crystal; symmetry; case; theory; defect formation energy E_form of a closely spaced antisite pair [eV]
Mg32Zn8Si3Sn; R-3m; Zn and Sn on each other's sites, charge: 0; ML-r²SCAN; 0.0
tetragonal ZrRuTe (zirconium ruthenium telluride); P4/nmm, #129; Zr/Ru site exchange, charge: 0; ML-r²SCAN; 2.6
tetragonal ErOF; P4/nmm, #129; F/O site exchange, charge: 0; ML-r²SCAN; 0.4
orthorhombic intermetallic PmTh2Pd; Cmcm, #63; Pm/Th site exchange, charge: 0; ML-r²SCAN; 0.0